Neural-network predictions for known or invented materials

Ga₁₂In₁₁Ge₂P₂₃ (No. 156) by ML-HSE06 => estimated band gap 0.60 eV
MgAg₂CaF₆ (No. 14) by ML-HSE06 => estimated band gap 4.31 eV
Fe₂₁Ta₃Sr₂Ba₄P₉ (No. 119) by ML-HSE06 => estimated band gap 0.00 eV
Ir₃SeCl₃Br₄ (No. 156) by ML-HSE06 => estimated band gap 2.57 eV